{"formula": "CsCuO(100) with a DyCl3(001) overlayer, fit 3", "xc": "ML-r2SCAN+rVV10 with HSE06 band edges", "remark": "4f levels left out", "valence offset (film less substrate) [eV]": -3.88}